Surrogate-model predictions

Crystal & Functional & Remark & Work of separation W$_{sep}$ [J m⁻²] \\
\hline
Fm-3m Co2FeAl(111) on P-31m Ta2N(0001) & ML-predicted r2SCAN+rVV10 & - & 5.43 \\
antiperovskite Ti$_{3}$AlC(100) on tetragonal Ni$_{3}$P(110) & ML-predicted r2SCAN+rVV10 & - & 3.85 \\
tetragonal Cu$_{2}$CdSiTe$_{4}$(001) on cubic SrZrO$_{3}$(110) & ML-predicted r2SCAN+rVV10 & - & 0.65 \\
tetragonal Nb$_{4}$O$_{5}$(100) on C40 NbGe$_{2}$(10-10) & ML-predicted r2SCAN+rVV10 & - & 3.73 \\
I4/mcm Co2B(101) on Fm-3m PaAs(100) & ML-predicted r2SCAN+rVV10 & - & 3.67 \\
P-6m2 TaN(10-10) on Fm-3m NbC(100) & ML-predicted r2SCAN+rVV10 & - & 1.08 \\
P-31c Ti6O(10-10) on Pnma Ca2Si(001) & ML-predicted r2SCAN+rVV10 & this method failed a lab check: work of separation & 1.91 \\
CrB-type NiB(111) on tetragonal PrOCl(001) & ML-predicted r2SCAN+rVV10 & this method failed a lab check: work of separation & 0.38 \\
β-Mg$_{2}$Si(110) on tetragonal AgInSe$_{2}$(101) & ML-predicted r2SCAN+rVV10 & - & 1.07 \\
Fm-3m Ni(100) on Cmcm BaZnOS(001) & ML-predicted r2SCAN+rVV10 & this method failed a lab check: work of separation & 1.5 \\
orthorhombic KAuO$_{2}$(011) on β-YSF(0001) & ML-predicted r2SCAN+rVV10 & - & 0.89 \\
tetragonal Hf$_{3}$Ge$_{2}$(100) on bcc Mo(100) & ML-predicted r2SCAN+rVV10 & - & 4.55 \\
tetragonal Mo$_{3}$B$_{2}$(110) on tetragonal Ta$_{3}$B$_{2}$(110) & ML-predicted r2SCAN+rVV10 & - & 7.79 \\
tetragonal PtS(101) on cubic MnO(100) & ML-predicted r2SCAN+rVV10 & - & 0.92 \\
cubic Fe(100) on cubic CrN(100) & ML-predicted r2SCAN+rVV10 & this method failed a lab check: work of separation & 3.63 \\
Ag(111) coating on C40-type TaSi$_{2}$(11−21) & ML-predicted r2SCAN+rVV10 & this method has passed no lab check, and failed one on pairs that react & 2.22 \\
tetragonal MgF$_{2}$(110) on rhombohedral RbLaO$_{2}$(0001) & ML-predicted r2SCAN+rVV10 & - & 0.25 \\
P-3m1 Ag2F(10-10) on P2/c LuTaO4(11-1) & ML-predicted r2SCAN+rVV10 & this method failed a lab check: work of separation & 0.96 \\
monoclinic HfTe$_{3}$(001) on cubic Yb(110) & ML-predicted r2SCAN+rVV10 & - & 1.61 \\
Zn(0001) coating on Pd-terminated delafossite-type PdCoO$_{2}$(0001) & ML-predicted r2SCAN+rVV10 & this method has passed no lab check, and failed one on pairs that react & 3.73 \\
cubic Ar(100) on cubic CeO$_{2}$(110) & ML-predicted r2SCAN+rVV10 & - & 0.17 \\
tetragonal TlInSe$_{2}$(110) on tetragonal AgGaS$_{2}$(110) & ML-predicted r2SCAN+rVV10 & - & 0.94 \\
Im-3m Li(100) on P42/mnm MgF2(101) & ML-predicted r2SCAN+rVV10 & this method failed a lab check: work of separation & 0.78 \\
cubic HfRu(100) on orthorhombic Nb$_{2}$C(100) & ML-predicted r2SCAN+rVV10 & - & 5 \\
Fm-3m Th(110) on P-3m1 Ta2C(10-10) & ML-predicted r2SCAN+rVV10 & - & 4.79 \\
tetragonal Sn(110) on orthorhombic TlI(111) & ML-predicted r2SCAN+rVV10 & this method failed a lab check: work of separation & 0.35 \\
CsCl-type LiTl(100) on cubic TiN(100) & ML-predicted r2SCAN+rVV10 & - & 1.26 \\
P42/mnm ZnF2(100) on Fm-3m Li3Sb(100) & ML-predicted r2SCAN+rVV10 & - & 1.34 \\
TiSi$_{2}$(001) (Cmcm) on rhombohedral RbSmO$_{2}$(10-11) & ML-predicted r2SCAN+rVV10 & this method failed a lab check: work of separation & 0.93 \\
W(110) coating on rock salt-type LiCl(001) & ML-predicted r2SCAN+rVV10 & this method failed a lab check: a work of adhesion's change between two substrates & 0.36 \\
hexagonal Nb$_{2}$AlC(10-10) on rhombohedral Sr$_{2}$NBr(10-14) & ML-predicted r2SCAN+rVV10 & this method failed a lab check: work of separation & 1.07 \\
D022 NbGa$_{3}$(001) on tetragonal BaCu$_{2}$O$_{2}$(001) & ML-predicted r2SCAN+rVV10 & this method failed a lab check: work of separation & 1.25 \\